Estimated by a model fitted to DFT

ML-estimated DFT-HSE06 gives the Al_{Ti}–Be_{Ti} pair in anatase (TiO₂) (remark: shallow levels aren't counted) a (-/3-) CTL above the VBM of 1.48 eV.